formula, method, smallest cross-interface atomic separation [Å]
Fm-3m Al(100) on P63/m AcBr3(10-10), ML-r2SCAN+rVV10, 2.98
trigonal ZrS₂(0001) on orthorhombic Sc₂S₃(001), ML-r2SCAN+rVV10, 2.88
"tetragonal HfH₂(101) on orthorhombic Na₃AgO₂(011), lattice match 2", ML-r2SCAN+rVV10, 1.94
cubic Mg₂Ge(110) on tetragonal PbBrF(001), ML-r2SCAN+rVV10, 2.68
orthorhombic HfGe₂(010) on tetragonal CuGaSe₂(101), ML-r2SCAN+rVV10, 2.46
cubic Al(111) on monoclinic Ca₃V₂O₈(100), ML-r2SCAN+rVV10, 1.85
tetragonal AgIn₅Se₈(001) on cubic ZnTe(110), ML-r2SCAN+rVV10, 2.90
cubic SrF₂(111) on hexagonal MoS₂(0001), ML-r2SCAN+rVV10, 2.98
F-43m ZnTe(100) on P21/c Ba3As14(010), ML-r2SCAN+rVV10, 2.40
R-3c LaAlO3(0001) on F-43m BeSe(100), ML-r2SCAN+rVV10, 1.50
Fm-3m YN(100) on P-3m1 PtS2(0001), ML-r2SCAN+rVV10, 2.96
orthorhombic RuGa₂(001) on cubic CaO(100), ML-r2SCAN+rVV10, 2.10